Approximate values from a learned model for known or invented materials (not simulated directly)

## YPt5Zn2(101) in #139
ML-r²SCAN results
vacuum work function: 4.64 eV

## glassy silicon tantalum oxide (Si0.85Ta0.15O2.075)
ML-r2SCAN+rVV10 results
remark: a learned potential made the glass
ρ: 3.02 g/cm³

## LaV3O9 in C2/m
ML-HSE06 results
predicted energy band gap: 3.90 eV

## ZnSTe (31.25% Te)/Hg0.25Zn0.4375Cd0.3125S heterojunction on a (001) GaAs substrate
ML-HSE06 with spin–orbit coupling results
remark: this method failed a lab check
valence band offset ΔEv (positive if lower in the second layer): 0.80 eV

## InSbSe3 in Cmc21
ML-r2SCAN and r2SCAN+rVV10 results
static εr: 29.8

## La in the Al matrix (T = 700 K)
ML-r²SCAN results
grain boundary segregation free energy: -1.80 eV

## AlGaAs (6.25% Al)/In0.4375Al0.5625As0.625P0.375 heterojunction on a (001) GaAs0.25P0.75 substrate
ML-HSE06 with spin–orbit coupling results
remark: this method failed a lab check
valence band offset ΔEv (positive if lower in the second layer): 0.34 eV

## Li6Zn3Ge3O4P4F4 in #82, temperature: 300
ML-r²SCAN results
directionally averaged lattice thermal conductivity κl at room temperature for a monoisotopic composition (Peierls–Boltzmann equation, r2SCAN): 6.4 W/(m·K)